Compound & Space group & Method & Result \\
\hline
lithium teflate (LiTeOF$_5$) & P1 & ML-r²SCAN & bulk modulus K 16.5 GPa \\
NiMg$_{28}$Cd$_2$ZnO$_{32}$ & I4/mmm & ML-HSE06 & enthalpy of formation -2.62 eV atom⁻¹ \\